Q: What does ML-r2SCAN meta-GGA give for Ba2YFe6NiO13 (Cmc21)?
A: The mh* is 15 m_0.